Estimates, from a fitted model

# ML-estimated hardness [GPa]; ML-estimated Debye temperature [K]; ML-estimated incompressibility [GPa]; ML-estimated formation enthalpy [eV/atom]
Ni0.33Fe0.67, 1.94, 384, 120, -0.01
H5C6, 1.65, 303, 7.3, 0.04
W0.4Hf0.6S2, 3.39, 231, 47, -1.3
Mn0.42Fe0.58B, 15.9, 750, 230, -0.40
HfZr5C6, 25.0, 670, 220, -1.1
Y0.33Lu0.67MnO3, 14.3, 458, 170, -3.0
Ag1 Eu1 Nd1 Se3, 1.67, 207, 50, -1.7
Zr0.77Tb0.23O1.926, 11.7, 528, 170, -3.8
Ag3 Sb2, 1.56, 169, 65, 0.00
As2 Ba1 Cu2 S6, 1.79, 244, 35, -0.63
I4/mcm Ca5GeB2, 3.76, 361, 46, -0.44
Hf0.6656Ti0.1664B2, 23.2, 755, 240, -1.0
Zr2TeB, 7.3, 346, 120, -1.0
Cd1 Hf1 Sb2, 2.66, 204, 68, -0.39
PtCoP2, 8.5, 367, 200, -0.56
Ge6 La1 Mo6, 8.4, 452, 170, -0.33
HoBiTe, 1.78, 192, 65, -1.1
Al4 Ge4 Si1, 4.57, 375, 73, -0.08
Eu7 Si39, 7.1, 417, 90, -0.25
Sc0.53V0.47C, 22.7, 808, 200, -0.70
In1 P1 Sc3, 8.8, 415, 90, -1.0
Ir2 O5 V1, 12.2, 380, 230, -1.3
Cr1 Rh5 Sc2 Si2, 8.7, 395, 190, -0.9
Dy2 Fe21 W18, 14.2, 380, 270, 0.00
HfMgN2, 18.7, 570, 190, -1.7
SmAlPb, 2.45, 266, 66, -0.56
Mn1 Si2, 12.1, 729, 150, -0.28
Co1 Cr1 Cu1, 2.89, 441, 160, 0.09
rhombohedral La0.75Sr0.7Fe0.3Ni0.25O3 (R-3c), 7.8, 400, 130, -2.8
SrMg(CO3)2, 3.76, 492, 80, -2.4
Cl2 O1 S1, 0.58, 149, 6.5, -0.58
Ta0.4Ir0.6O0.927, 13.8, 341, 300, -1.6